Surrogate-model predictions

At the surrogate r²SCAN+rVV10 level, Fddd SrN6(011) on P4/nmm LaCuOSe(102) shows a separation work of 0.5 J m-2. According to surrogate r²SCAN+rVV10, Fm-3m LaH<sub>2</sub>(110)/Fm-3m Co<sub>2</sub>FeGa(111) has a separation work of 2.1 J m-2. At the surrogate r²SCAN+rVV10 level, Pm-3m TiIr<sub>3</sub>(100)/Im-3m W(110) shows a separation work of 6.3 J m-2. At the surrogate r²SCAN+rVV10 level, Pm-3m YPd<sub>3</sub>(100)/P6<sub>3</sub>/mmc Ti<sub>2</sub>GaN(0001) shows a separation work of 4.7 J m-2. According to surrogate r²SCAN+rVV10, Fm-3m LaSb(100)/I4/mmm Rb<sub>2</sub>HgO<sub>2</sub>(001) (remark: this method failed a lab check: work of separation) has a separation work of 0.2 J m-2. According to surrogate r²SCAN+rVV10, Pa-3 PdAs<sub>2</sub>(100)/Fd-3m HfMo<sub>2</sub>(100) has a separation work of 3.6 J m-2. At the surrogate r²SCAN+rVV10 level, I4/mmm SrGa<sub>4</sub>(112)/P4mm BaTiO<sub>3</sub>(100) (remark: this method failed a lab check: work of separation) shows a separation work of 1.1 J m-2. At the surrogate r²SCAN+rVV10 level, Na(110)/Mg-terminated aluminium diboride-type MgB<sub>2</sub>(0001) (remark: this method has passed no lab check, and failed one on pairs that react) shows an ideal work of separation (W<sub>sep</sub>) of 0.8 J m-2. At the surrogate r²SCAN+rVV10 level, Fe(110)/anti-CdI2-type Nb<sub>2</sub>C(01−11) (remark: this method has passed no lab check, and failed one on pairs that react) shows an ideal work of separation (W<sub>sep</sub>) of 4.2 J m-2. At the surrogate r²SCAN+rVV10 level, P6/mmm MgB<sub>2</sub>(10-11)/Fm-3m BaSe(100) (remark: this method failed a lab check: work of separation) shows a separation work of 0.7 J m-2. According to surrogate r²SCAN+rVV10, P4/mmm TiAl(001)/P6<sub>3</sub>/mcm Zr<sub>5</sub>Al<sub>3</sub>C(10-10) has a separation work of 4 J m-2. According to surrogate r²SCAN+rVV10, C2/m NbTe<sub>2</sub>(20-1)/Cmc2<sub>1</sub> K<sub>2</sub>S<sub>3</sub>(110) (remark: this method failed a lab check: work of separation) has a separation work of 0.3 J m-2.